## thorium orthogermanate (ThGeO4) in No. 88
ML-DFT-r2SCAN results
ε(0): 18

## NdSbSiO6 in P312
ML-DFT-r2SCAN results
ε(0): 13

## Ac4Mg3Hg3O12 in C2/m
ML-DFT-r2SCAN results
ε(0): 16

## Re2TlKO8 in No. 1
ML-r2SCANh results
ε(0): 7

## Fe3Ga2S3O12 in No. 148
ML-r2SCAN+U and HSE06 results
ε(0): 11

## Rh4TaU2AmO16 in No. 2
ML-r2SCAN0 results
ε(0): 18

## Cu2Hg2W5Se4S8 in P1
ML-DFT-r2SCAN results
ε(0): 12

## Er4Na5Si4O16F in No. 82
ML-DFT-r2SCAN results
ε(0): 11

## ZnCdMg4SbAs3 in No. 156
ML-HSEsol results
ε(0): 23

## CuLa2SbTe4S in No. 62
ML-r2SCAN+rVV10 results
ε(0): 42

## SrCa2As2 in P-3m1
ML-r2SCAN and r2SCAN+rVV10 results
ε(0): 13

## CdSmCsTe3 in No. 63
ML-r2SCAN and r2SCAN+rVV10 results
ε(0): 12

## TiInBMoO6 in No. 2
ML-r2SCAN+U and HSE06 results
ε(0): 21

## Mn4Cr8Ni3S18 in Pm-3m
ML-r2SCAN+rVV10 results
ε(0): 12

## ZnBeSe2 in P3m1
ML-r2SCAN and r2SCAN+rVV10 results
ε(0): 9

## strontium indium oxide (SrIn2O4) in No. 4
ML-DFT-r2SCAN results
ε(0): 13

## Be3Cs2Te4 in No. 72
ML-r2SCANh results
ε(0): 8

## Gd12Tm2SiBi6O32 in Pa-3
ML-DFT-HSE06 results
ε(0): 19

## Pb3TiLi2Sr3O12 in No. 63
ML-r2SCANh results
ε(0): 21

## ScMg2PN4 in No. 31
ML-DFT-r2SCAN results
ε(0): 10

## RbP in P212121
ML-r2SCAN and r2SCAN+rVV10 results
ε(0): 9

## AgKO in No. 62
ML-DFT-r2SCAN results
ε(0): 6.3

## NiAl3LuSe4S3 in No. 16
ML-r2SCAN+rVV10 and PBEsol+U results
ε(0): 11

## Y2CaO4 in No. 62
ML-r2SCAN0 results
ε(0): 21